- P-3m1 La2O3(0001)/R-3m As(0001) stack: ML-r2SCAN+rVV10 (remark: this method failed a lab check) work per unit area to separate the interface into two free surfaces 0.4 J m-2
- SmOF (R-3m), Ni on Sm's site: ML-HSE06 hybrid DFT (remark: further charges may be stable; 4f levels left out) (0/-) acceptor level above the valence band 1.3 eV
- Mg6Ir2O9 (P-31m): ML-HSE06 hybrid DFT estimated bandgap energy 3.8 eV
- GaN with a Zr0.6Ta0.4O2.2 overlayer: ML-r2SCAN with hybrid band edges (remark: a learned potential made the glass; this method failed a lab check) barrier height for electrons going from GaN to Zr0.6Ta0.4O2.2 1.3 eV